Rough figures, taken from calculations and perturbed at random.

In approximate HSE06 with spin–orbit coupling, the ΔΦ_Bn associated with Si-site B at the junction of amorphous Co₀.₅₀Si₀.₅₀ with Si (sample no. 1, layer 1, site no. 1, local environment: 3 Co, 2 Si) is about 0.00 eV.
For an As–vacancy defect pair (As_Si–Va_Si) in zinc-blende Si₀.₅Ge₀.₅ (ordered alloy) (remark: As_Si–v_Si(+1) can rearrange into a lower defect; As_Si–v_Si(0) can rearrange into a lower defect), approximate DFT-HSE06 gives the (+1/0) defect level below the bottom of the conduction band as about 1.24 eV.
The predicted energy at the top of the highest solute-atom jump for vacancy-mediated Ga diffusion on the Al sublattice in corundum Al₂O₃ (R-3c, 3- charge state), using approximate DFT-r2SCAN, is 1.93 eV.
For a Mg–N defect pair (Mg_Al–N_O) in rhombohedral AlLaO₃ (R-3c), approximate DFT-HSE06 gives the E_b (Mg_Al′ + N_O× -> (Mg_Al-N_O)′, positive = bound) as about -0.2 eV.
Evaluating the metastable (+1/0) defect level above the top of the valence band for a vacant Sb site (Va_Sb) in cubic GaSb (remark: v_Sb can rearrange into a lower defect) with approximate DFT-HSE06 gives about 0.9 eV.
The approximate HSE06 with spin–orbit coupling data give the electron barrier from In₀.₃₁₂₅Ga₀.₆₈₇₅Sb into InAs for an InGaSb (31.25% In)/InAs heterostructure, strained to GaSb (001) as -0.77 eV.
Evaluating the bulk-to-interface segregation energy ΔE_seg (InP bulk reference) for Bi in place of As or P at the interface of In0.5Ga0.5As on InP(001) (1.43×10¹⁴ per cm²) with approximate DFT-r2SCAN gives about -0.07 eV.
At the approximate r²SCAN+rVV10 with HSE06 band edges level, the electron barrier from MgAl₂Se₄ into MoSi₂N₄ for the MoSi₂N₄/MgAl₂Se₄ vdW heterojunction is -0.3 eV.
If you need the (+2/+1) defect level above the top of the valence band for an Al–vacancy defect pair (Al_Sc–Va_O) in cubic Sc₂O₃ (Ia-3), approximate DFT-HSE06 gives 3.7 eV.
